Crystal & Symmetry & Case & Theory & E$_{vac}$ − E$_{VBM}$ [eV] \\
\hline
Na4PdP2S8 & P-1 & (010) surface, from the bulk band edges & ML-hybrid DFT (HSE06) & 5.74 \\
Bi1 F16 K1 Nb4 O4(103) & Pnn2, no. 34 & from the bulk band edges & ML-hybrid DFT (HSE06) & 10.32 \\
Sr3In2N4 & Pnnm & (100) surface, from the bulk band edges & ML-hybrid DFT (HSE06) & 3.26 \\
Cl4 Cs2 O2 Pu1(001) & C2/m, no. 12 & from the bulk band edges & ML-r2SCAN+rVV10 & 6.37 \\
O4 Rb2 W1(20-1) & C2/m, no. 12 & from the bulk band edges & ML-DFT (r2SCAN) & 5.48 \\
Br3 Cs2 Mn1 O3(001) & Pnma, no. 62 & from the bulk band edges & ML-hybrid DFT (HSE06) & 6.52 \\
Ca1 Ge1 O3(110) & C2/c, no. 15 & from the bulk band edges & ML-DFT (r2SCAN) & 7.14 \\
As2 Sn1 Zn1(001) & P-4m2, no. 115 & from the bulk band edges & ML-r2SCAN+rVV10 & 4.74 \\
Br2 Cs1 K1(001) & Cmcm, no. 63 & from the bulk band edges & ML-hybrid DFT (HSE06) & 6.54 \\
CuIn3P2S2 & P-4m2 & (001) surface, from the bulk band edges & ML-hybrid DFT (HSE06) & 5.75 \\
Ca2 Cl1 N1(10-14) & R-3m, no. 166 & from the bulk band edges & ML-hybrid DFT (HSE06) & 4.15 \\
Cu1 Fe1 In1 O4(100) & P2/m, no. 10 & from the bulk band edges & ML-hybrid DFT (HSE06) & 6.78 \\
Ba1 K1 O4 V1(010) & C222, no. 21 & from the bulk band edges & ML-DFT (r2SCAN) & 5.26 \\
Rb2KSbF6 & Fm-3m & (111) surface, from the bulk band edges & ML-r2SCAN+rVV10 & 4.28 \\
As1 Cd1 In1 S4(101) & Pnma, no. 62 & from the bulk band edges & ML-r2SCAN+rVV10 & 5.93 \\
Li4YZnP3 & R3m & (11-20) surface, from the bulk band edges & ML-r2SCAN+rVV10 & 3.91 \\
Cd1 Se4 Te1 Zn4(010) & Imm2, no. 44 & from the bulk band edges & ML-hybrid DFT (HSE06) & 5.88 \\
H2 O6 Pd1 Te1(010) & P1, no. 1 & from the bulk band edges & ML-DFT (r2SCAN) & 7.89 \\
MgGeP2 & I-42d & (001) surface, from the bulk band edges & ML-hybrid DFT (HSE06) & 5.88 \\
Bi1 O3 Sc1(001) & Pnma, no. 62 & from the bulk band edges & ML-hybrid DFT (HSE06) & 5.69 \\
Ag2 S5 Sr2 U1(31-1) & C2/m, no. 12 & from the bulk band edges & ML-hybrid DFT (HSE06) & 5.11 \\
WSiO4 & C2/m & (11-1) surface, from the bulk band edges & ML-hybrid DFT (HSE06) & 6.27 \\
La7 O30 Ta3 W4(121) & P-1, no. 2 & from the bulk band edges & ML-hybrid DFT (HSE06) & 7.73 \\
Mg2 O7 Ta2(101) & C2/m, no. 12 & from the bulk band edges & ML-DFT (r2SCAN) & 8.22 \\